- Co(0001)–PdCoO2(01−12) interface: ML-r2SCAN+rVV10 (remark: this method failed a lab check) work of separation 2.6 J m-2
- Ta(110) on C-ended W2C(110) (ζ-Fe2N structure): ML-r2SCAN+rVV10 (remark: this method failed a lab check) work of separation 4.7 J m-2
- AgMg(110)–α-cristobalite-structured SiO2(001) interface: ML-r2SCAN+rVV10 (remark: this method failed a lab check) work of separation 2.0 J m-2
- Ir(001) on W2C(101) (ζ-Fe2N structure): ML-r2SCAN+rVV10 (remark: this method failed a lab check) work of separation 5.2 J m-2
- Hf(0001)–TiSi-terminated Ti5Si3(10−11) interface: ML-r2SCAN+rVV10 (remark: this method failed a lab check) work of separation 3.8 J m-2
- Ru(0001)–S-terminated Ti2SC(0001) interface: ML-r2SCAN+rVV10 (remark: this method failed a lab check) work of separation 2.7 J m-2
- Tl(0001)–Ti-terminated Ti2GaC(0001) interface: ML-r2SCAN+rVV10 (remark: this method failed a lab check) work of separation 2.4 J m-2
- CuPd(110)–La2SiO5(−101) interface: ML-r2SCAN+rVV10 (remark: this method failed a lab check) work of separation 1.1 J m-2
- Cr(110) on MoSi2(001) (molybdenum disilicide structure): ML-r2SCAN+rVV10 (remark: this method failed a lab check) work of separation 4.2 J m-2
- Ag(001)–CaZrO3(001) interface: ML-r2SCAN+rVV10 (remark: this method failed a lab check) work of separation 0.8 J m-2
- Al(111)–MoSi-terminated Mo3Si(001) interface: ML-r2SCAN+rVV10 (remark: this method failed a lab check) work of separation 3.3 J m-2
- Os(0001)–Sb2O3(100) interface: ML-r2SCAN+rVV10 (remark: this method failed a lab check) work of separation 0.9 J m-2
- Pt(111) on CoSi(001) (FeSi structure): ML-r2SCAN+rVV10 (remark: this method failed a lab check) work of separation 4.1 J m-2
- K(110)–Ta2O5(111) interface: ML-r2SCAN+rVV10 (remark: this method failed a lab check) work of separation 0.9 J m-2
- NiAl(110)–quartz-structured GeO2(0001) interface: ML-r2SCAN+rVV10 (remark: this method failed a lab check) work of separation 0.4 J m-2
- Cr(110)–BiOCl(001) interface: ML-r2SCAN+rVV10 (remark: this method failed a lab check) work of separation 0.8 J m-2
- K(110)–LiGaO2(100) interface: ML-r2SCAN+rVV10 (remark: this method failed a lab check) work of separation 1.1 J m-2
- Ag(111) on CoSi2(111) (fluorite structure): ML-r2SCAN+rVV10 (remark: this method failed a lab check) work of separation 2.4 J m-2
- Cr(110)–WSi2(101) interface: ML-r2SCAN+rVV10 (remark: this method failed a lab check) work of separation 4.2 J m-2
- K(110)–CaTiO3(100) interface: ML-r2SCAN+rVV10 (remark: this method failed a lab check) work of separation 0.7 J m-2
- Sb(0001)–LaAlO3(10−10) interface: ML-r2SCAN+rVV10 (remark: this method failed a lab check) work of separation 0.3 J m-2
- Pt(111)–TaC(001) interface: ML-r2SCAN+rVV10 (remark: this method failed a lab check) work of separation 3.5 J m-2
- AgMg(110)–KBr(001) interface: ML-r2SCAN+rVV10 (remark: this method failed a lab check) work of separation 0.3 J m-2
- Ag(111)–LiCl(001) interface: ML-r2SCAN+rVV10 (remark: this method failed a lab check) work of separation 0.4 J m-2
- Al(111)–HfC(110) interface: ML-r2SCAN+rVV10 (remark: this method failed a lab check) work of separation 3.8 J m-2
- Rh(001)–baddeleyite-structured ZrO2(−111) interface: ML-r2SCAN+rVV10 (remark: this method failed a lab check) work of separation 1.7 J m-2
- Sb(0001)–N-terminated Ti3AlN(111) interface: ML-r2SCAN+rVV10 (remark: this method failed a lab check) work of separation 1.0 J m-2
- Pb(001)–YB6(111) interface: ML-r2SCAN+rVV10 (remark: this method failed a lab check) work of separation 0.7 J m-2
- TiN(001)–BP(110) interface: ML-r2SCAN+rVV10 (remark: this method failed a lab check) work of separation 1.3 J m-2
- W(110)–Nb2C(0001) interface: ML-r2SCAN+rVV10 (remark: this method failed a lab check) work of separation 5.9 J m-2
- CuZn(110)–LiF(001) interface: ML-r2SCAN+rVV10 (remark: this method failed a lab check) work of separation 0.3 J m-2
- AgMg(110)–SrO-terminated SrTiO3(001) interface: ML-r2SCAN+rVV10 (remark: this method failed a lab check) work of separation 0.8 J m-2